* Cs2MgZn3F12 (space group R-3m): ML-hybrid DFT (HSE06) estimated Eg 0.0 eV
* Ag3Hg2Sb3Se6S2 (space group R-3m): ML-r²SCAN+rVV10 estimated Eg 0.1 eV
* SrSn (111) contact to Ba3W2O9 (11-20): ML-r²SCAN+rVV10 with HSE06 band edges (remark: this method failed a lab check) n-type Schottky barrier 0.8 eV
* amorphous Ag53Fe25Se22: ML-r²SCAN+rVV10 (remark: a learned potential made the glass) Young's modulus of elasticity 54 GPa
* Ru3Mg on top of Al2O3: ML-DFT (r2SCAN) (remark: a learned potential made the glass; this method failed a lab check) effective work function (EWF) 3.6 eV
* 2L-Nb2CuS4: ML-r²SCAN+rVV10 (remark: this method failed a lab check) W_sep 0.40 J/m2
* monoclinic Na9As2PSe12 (space group P21/c): ML-DFT (r2SCAN) estimated Eg 1.8 eV
* Cr (110) contact to monolayer PtTe2: ML-r²SCAN+rVV10 with HSE06 band edges (remark: this method failed a lab check) n-type Schottky barrier 1.0 eV
* rhombohedral Nb3LaBa3O12 (space group R3m): ML-DFT (r2SCAN) estimated Eg 3.4 eV
* KNbO3/PbSnO3 heterojunction, strained to SrZr0.5Sn0.5O3 (001): an ML model of a dielectric-dependent hybrid + SOC (remark: this method failed a lab check) VBO (KNbO3 − PbSnO3) -0.2 eV
* tetragonal CoTiSc3TeAs3 (space group P4/mmm): ML-DFT (r2SCAN) resistivity ρ at 300 K 44 uOhm cm
* chalcopyrite CuBS2, bismuth replacing sulfur (Bi_S): an ML model of the study of a defect (r²SCAN, against HSE06's band edges) (remark: further charges may be stable) ΔEf of the defect at midgap under optimal growth conditions for its formation 3.4 eV
* MnSi/diamond (111) metal-semiconductor junction: ML-r²SCAN with HSE06 band edges (remark: this method failed a lab check) n-type Schottky barrier 4.3 eV
* largely disordered Cd3Ca on amorphous HfSiO4: ML-DFT (r2SCAN) (remark: a learned potential made the glass; this method failed a lab check) effective work function (EWF) 3.7 eV
* ZrIr3/AlGaN2 (10-10) metal-semiconductor junction: ML-DFT (r2SCAN) interfacial energy per unit area (γ_int) 1.7 J/m2
* rhombohedral V2Mg3O8 (space group R-3m), silicon replacing vanadium (Si_V): ML-r²SCAN with HSE06 band edges (remark: further charges may be stable) (−/0) acceptor level above the valence band 1.5 eV
* crystalline Ti3ZrCo4 on amorphous HfO2: ML-DFT (r2SCAN) (remark: a learned potential made the glass; this method failed a lab check) effective work function (EWF) 3.7 eV
* orthorhombic La2Al2Lu2O9 (space group Pbcn), oxygen vacancy (V_O): ML-DD-RSH-CAM (remark: further charges may be stable) (−/0) acceptor level above the valence band 6.7 eV
* monoclinic Ga2CuMnSe2S2 (space group C2): ML-r²SCAN+rVV10 directionally averaged lattice thermal conductivity κl at room temperature for a monoisotopic composition (Peierls–Boltzmann equation, r2SCAN) 7 W/(m K)
* monoclinic Zr3Sc7K3S15 (space group P2/m): ML-DFT (r2SCAN) estimated Eg 0.0 eV
* Mg2In2Ga3SiB2Ru5 (space group P4mm): ML-DFT (r2SCAN) plasma frequency ωp 3.1 eV
* AgSn2 (space group Fm-3m), (111) surface: ML-RPBE DFT-RPBE H2O adsorption energy -0.1 eV
* C6H2KN3O7 (space group P21/m): ML-r²SCAN+rVV10 E_form -0.4 eV/atom
* orthorhombic La4BaSe6 (space group Cmcm): ML-DFT (r2SCAN) estimated Eg 0.0 eV
* RuMg on amorphous Al2O3: ML-DFT (r2SCAN) (remark: a learned potential made the glass; this method failed a lab check) effective work function (EWF) 3.4 eV
* orthorhombic ordered BaSe0.8S0.2(0 1 0) (space group Immm), from the bulk band edges: ML-r²SCAN+rVV10 ionization energy 4.6 eV
* Si0.9375Ge0.0625/Si0.90625Sn0.09375 heterojunction, strained to GaAs0.1875P0.8125 (001): ML-HSE06 + SOC (remark: this method failed a lab check) CBO (Si0.90625Sn0.09375 − Si0.9375Ge0.0625) 0.0 eV
* Co4NiSn2O11 (space group P2), Tm on Ni's site: ML-r²SCAN with HSE06 band edges (remark: further charges may be stable; 4f levels left out) (0/+) donor level above the valence band 2.7 eV
* LaGaO3/Sr0.5Pb0.5HfO3 heterojunction, strained to AgSbO3 (001): an ML model of a dielectric-dependent hybrid + SOC (remark: this method failed a lab check) VBO (LaGaO3 − Sr0.5Pb0.5HfO3) -0.9 eV
* monoclinic Zr2Gd2O7(0 1 0) (space group Cc), from the bulk band edges: ML-hybrid DFT (HSE06) ionization energy 6.6 eV
* bilayer LaSe2: ML-r²SCAN+rVV10 (remark: this method failed a lab check) W_sep 0.36 J/m2
* amorphous Fe48Ba38Ti14 oxide: ML-r²SCAN with HSE06's shift (remark: a learned potential made the glass; this method failed a lab check) estimated optical band gap Eg from the Tauc plot 4.3 eV